Machine-learning estimates, not calculations

| compound | theory | remark | result |
|---|---|---|---|
| Pnnm PtGe2(110) on I-42m Cu2CdGeSe4(001) | surrogate r2SCAN+rVV10 | this method failed a lab check: work of separation | work of interfacial separation 0.65 J m-2 |
| film of In(110) on HfMo$_{2}$(100) | surrogate r2SCAN+rVV10 | - | work of interfacial separation 3.24 J m-2 |
| film of PdS(001) on PbSe(100) | surrogate r2SCAN+rVV10 | - | work of interfacial separation 0.85 J m-2 |
| film of Nb$_{2}$GaC(0001) on Ti$_{5}$Si$_{3}$(0001) | surrogate r2SCAN+rVV10 | - | work of interfacial separation 4.15 J m-2 |
| AgMg(110) coating on ilmenite-structured MgTiO$_{3}$(10$\bar{1}$4) | surrogate r2SCAN+rVV10 | this method failed a lab check: a work of adhesion's change between two substrates | work of separation (WoS) 0.82 J m-2 |
| film of VNi$_{3}$(001) on Sr$_{4}$As$_{2}$O(001) | surrogate r2SCAN+rVV10 | this method failed a lab check: work of separation | work of interfacial separation 1.53 J m-2 |
| Ni(001) coating on C40-structured TaSi$_{2}$(10$\bar{1}$1) | surrogate r2SCAN+rVV10 | this method has passed no lab check, and failed one on pairs that react | work of separation (WoS) 4.68 J m-2 |
| film of Nb$_{2}$C(100) on Ti$_{2}$O$_{3}$(0001) | surrogate r2SCAN+rVV10 | - | work of interfacial separation 3.73 J m-2 |
| Pm-3m TiRu(100) on Fm-3m Ir(100) | surrogate r2SCAN+rVV10 | - | work of interfacial separation 6.52 J m-2 |
| film of W$_{2}$B(101) on Ba$_{3}$P$_{2}$O$_{8}$(01$\bar{1}$5) | surrogate r2SCAN+rVV10 | this method failed a lab check: work of separation | work of interfacial separation 1.44 J m-2 |
| film of Ru$_{7}$B$_{3}$(0001) on hexagonal C(0001) | surrogate r2SCAN+rVV10 | - | work of interfacial separation 1.14 J m-2 |
| Pm-3m ZrIr3(111) on Fm-3m Pt(100) | surrogate r2SCAN+rVV10 | - | work of interfacial separation 4.88 J m-2 |
| film of Hf$_{3}$AlN(001) on SrCl$_{2}$(111) | surrogate r2SCAN+rVV10 | this method failed a lab check: work of separation | work of interfacial separation 0.58 J m-2 |
| Fm-3m Al(111) on P-3m1 PdTe2(0001) | surrogate r2SCAN+rVV10 | - | work of interfacial separation 1.03 J m-2 |
| film of SrIn$_{2}$O$_{4}$(001) on CaWO$_{4}$(101) | surrogate r2SCAN+rVV10 | - | work of interfacial separation 1.07 J m-2 |
| film of rhombohedral MoS$_{2}$(0001) on Bi$_{2}$Se$_{3}$O$_{10}$(100) | surrogate r2SCAN+rVV10 | - | work of interfacial separation 0.22 J m-2 |